Estimates, from a fitted model

Columns: ML-estimated a lattice parameter [angstroms]; ML-estimated total thermal conductivity [W/(m K)]
LiMnBiF₆ (P4₂nm, #102) | 5.416 1.15
HfSc₂ (P6₃/mmc, #194) | 3.643 13.5
FeN₂ (Pa3̄, #205) | 4.118 46.9
Ce₃NiInTe₇ (P6₃, #173) | 11.29 0.62
YAgO₂ (R3̄m, #166) | 3.459 6.8
Er2Hf2O7 (Fm-3m) | 9.33 1.84
Ba₀.₀₉La₀.₉₁FeO₃ (Pm3̄m, #221) | 4.662 5.2
GdScAl (P63/mmc) | 5.446 9.2
FeAl₂Pt (Fm3̄m, #225) | 5.075 27.3
LaNi₃B₀.₈₂Si₀.₁₈ (P4mm, #99) | 4.851 16.5
SmSb₂IO₄ (P4/mmm, #123) | 3.951 1.52
Fe0.5Ag0.5Cr2Se4 (F-43m) | 10.01 1.54
CsZnCO₃F (P6̄c2, #188) | 5.307 1.11
Ti0.9Ta0.001Se2.099 (P63/mmc) | 3.652 2.64
La₆Mg₂₃As (Fm3̄m, #225) | 14.28 3.92
CsZnB₃H₁₂ (R3, #146) | 9.17 1.73
La₀.₀₆Ce₀.₁₄Nd₀.₂Sm₀.₂Gd₀.₂Yb₀.₂B₆ (Pm3̄m, #221) | 5.034 26.2
Zr₀.₇₅Ti₀.₂₅CoSb (F4̄3m, #216) | 6.124 11.8
TiFeCoGe (F4̄3m, #216) | 5.930 10.3
Li₄ZnP₂ (R3̄m, #166) | 4.360 3.59
Ba₃Ga₂Ge₃O₁₂ (Ia3̄d, #230) | 11.67 3.38
Li₀.₀₁Cs₀.₉₉I (Fm3̄m, #225) | 5.712 0.92
Mn₂Se (P4/nmm, #129) | 3.768 3.98
GeBi4S7 (P-3m1) | 4.297 0.77